Estimates for ideal, clean interfaces

When I4/mmm NbPd3(112) on P-3m1 Ba5Ta4O15(0001) is calculated with ML-r2SCAN+rVV10 (remark: this method failed a lab check: work of separation), the interfacial work of separation is 1.2 J/m^2.
When P21/c Pd7Se2(100) on P6/mmm ThNi2(0001) is calculated with ML-r2SCAN+rVV10, the interfacial work of separation is 3.55 J/m^2.
When a Ti2GaN(0001)/ZnGeO3(0001) junction is calculated with ML-r2SCAN+rVV10 (remark: this method failed a lab check: work of separation), the interfacial work of separation is 2.65 J/m^2.
When Au(001) on CdF2(111) (fluorite structure) is calculated with ML-r2SCAN+rVV10 (remark: this method failed a lab check: a work of adhesion's change between two substrates), the interfacial work of separation is 0.63 J/m^2.
We ran ML-r2SCAN+rVV10 on Pnma ZrGe(010) on Fm-3m Rh(100) and found that its interfacial work of separation is 4.44 J/m^2.
We ran ML-r2SCAN+rVV10 on a HoS(100)/body-centered cubic W(100) junction and found that its interfacial work of separation is 2.47 J/m^2.
We ran ML-r2SCAN+rVV10 on P63/mmc Ti2AlC(0001) on Pm-3m PrB6(111) and found that its interfacial work of separation is 3.95 J/m^2.
When a Cr5B3(112)/Mg3Nb6O11(10-10) junction is calculated with ML-r2SCAN+rVV10 (remark: this method failed a lab check: work of separation), the interfacial work of separation is 2.93 J/m^2.
When P4/mbm RbAlF4(001) on Cmcm MgTi2O5(110) is calculated with ML-r2SCAN+rVV10, the interfacial work of separation is 0.26 J/m^2.
When Hf(0001) on SiO2(100) (rutile structure) is calculated with ML-r2SCAN+rVV10 (remark: this method failed a lab check: a work of adhesion's change between two substrates), the interfacial work of separation is 1.41 J/m^2.
When a TbHg(100)/TaC(100) junction is calculated with ML-r2SCAN+rVV10, the interfacial work of separation is 2.53 J/m^2.
When a CuAl(10-1)/CuAu(110) junction is calculated with ML-r2SCAN+rVV10, the interfacial work of separation is 2.93 J/m^2.
When a Pt(100)/Mg2Sn(110) junction is calculated with ML-r2SCAN+rVV10 (remark: this method failed a lab check: work of separation), the interfacial work of separation is 3.72 J/m^2.
When an Y4C5(010)/Pd4Se(100) junction is calculated with ML-r2SCAN+rVV10, the interfacial work of separation is 3.4 J/m^2.
We ran ML-r2SCAN+rVV10 on a MnO2(100)/cubic GeTe(110) junction and found that its interfacial work of separation is 1.04 J/m^2.
We ran ML-r2SCAN+rVV10 on an Ag(100)/ZnTe(110) junction (remark: this method failed a lab check: work of separation) and found that its interfacial work of separation is 0.83 J/m^2.